an ML model of a dielectric-dependent hybrid + spin-orbit coupling predicts that β-Al1.25In0.5Ga0.25O3/β-In0.25Ga1.75O3 on β-Ga2O3(−201) (remark: this method failed a lab check) has a valence band step from β-In0.25Ga1.75O3 to β-Al1.25In0.5Ga0.25O3 of -0.05 eV.
an ML model of a dielectric-dependent hybrid + spin-orbit coupling predicts that the K0.5Ag0.5Nb0.75Sb0.25O3/KTaO3 heterojunction grown on SrTiO3(001) (remark: this method failed a lab check) has a valence band step from KTaO3 to K0.5Ag0.5Nb0.75Sb0.25O3 of 0.45 eV.
an ML model of a dielectric-dependent hybrid + spin-orbit coupling gives BaTi0.75Ge0.25O3/AgNb0.25Sb0.75O3 on NdGaO3(001) (remark: this method failed a lab check) a valence band step from AgNb0.25Sb0.75O3 to BaTi0.75Ge0.25O3 of -0.36 eV.
an ML model of a dielectric-dependent hybrid + spin-orbit coupling gives the PbTi0.5Sn0.5O3/KNbO3 heterojunction grown on PrScO3(001) (remark: this method failed a lab check) a valence band step from KNbO3 to PbSn0.5Ti0.5O3 of 0.57 eV.